At the ML-HSE06+SOC level, the junction between GaP and Al0.3125Ga0.6875P0.625Sb0.375 (substrate: Al0.1875Ga0.8125P(110)) (remark: this method failed a lab check) shows an E_c(Al0.3125Ga0.6875P0.625Sb0.375) - E_c(GaP) of -0.6 eV.
According to ML-HSE06+SOC, the junction between In0.375Ga0.625As and Ge (substrate: Si0.25Ge0.75(001)) (remark: this method failed a lab check) has an E_c(Ge) - E_c(In0.375Ga0.625As) of 0.3 eV.
At the ML-HSE06+SOC level, the junction between InP and In0.25Al0.75As (substrate: GaAs(001)) (remark: this method failed a lab check) shows an E_c(In0.25Al0.75As) - E_c(InP) of 0.4 eV.
At the ML-HSE06+SOC level, the junction between In0.5625Al0.4375Sb and InSb (substrate: GaSb(001)) (remark: this method failed a lab check) shows an E_c(InSb) - E_c(In0.5625Al0.4375Sb) of -0.5 eV.
At the ML-HSE06+SOC level, the junction between GaAs0.0625Sb0.9375 and In0.4375Ga0.5625Sb (substrate: In0.625Al0.375As(001)) (remark: this method failed a lab check) shows an E_c(In0.4375Ga0.5625Sb) - E_c(GaAs0.0625Sb0.9375) of -0.1 eV.
At the ML-HSE06+SOC level, the junction between Ge and Si0.5Ge0.5 (substrate: Si0.875Sn0.125(001)) (remark: this method failed a lab check) shows an E_c(Si0.5Ge0.5) - E_c(Ge) of -0.3 eV.
At the ML-HSE06+SOC level, the junction between InAs and In0.0625Al0.9375Sb (substrate: GaAs(110)) (remark: this method failed a lab check) shows an E_c(In0.0625Al0.9375Sb) - E_c(InAs) of 0.5 eV.
According to ML-HSE06+SOC, the junction between In0.3125Ga0.6875As0.1875Sb0.8125 and In0.0625Al0.1875Ga0.75As0.8125Sb0.1875 (substrate: InP0.6875Sb0.3125(001)) (remark: this method failed a lab check) has an E_c(In0.0625Al0.1875Ga0.75As0.8125Sb0.1875) - E_c(In0.3125Ga0.6875As0.1875Sb0.8125) of -0.2 eV.